Machine-learning estimates, not calculations

estimated HSE06 gives a vacancy on the oxygen sublattice next to potassium at an interstitial site in rutile GeO<sub>2</sub> in P4<sub>2</sub>/mnm a complex binding energy for V<sub>O</sub><sup>0</sup> + K<sub>i</sub><sup>+1</sup> -> (V<sub>O</sub>-K<sub>i</sub>)<sup>+1</sup> (isolated defects minus complex) of 0.69 eV. ML-predicted HSE06 gives calcium on the indium site next to zirconium on the indium site in zinc-blende InP a complex binding energy for Fermi level at the valence band maximum (isolated defects minus complex) of 0.32 eV. surrogate HSE06 predicts that boron on the zirconium site next to a vacancy on the oxygen sublattice in ordered Hf<sub>0.5</sub>Zr<sub>0.5</sub>O<sub>2</sub> in Pc (ordered alloy structure) has a complex binding energy for neutral pair from neutral constituents (isolated defects minus complex) of 3.78 eV. ML-HSE06 gives titanium on the silicon site next to sodium at an interstitial site in β-Si<sub>3</sub>N<sub>4</sub> in P6<sub>3</sub>/m a complex binding energy for Ti<sub>Si</sub><sup>-1</sup> + Na<sub>i</sub><sup>+1</sup> -> (Ti<sub>Si</sub>-Na<sub>i</sub>)<sup>0</sup> (isolated defects minus complex) of 0.96 eV.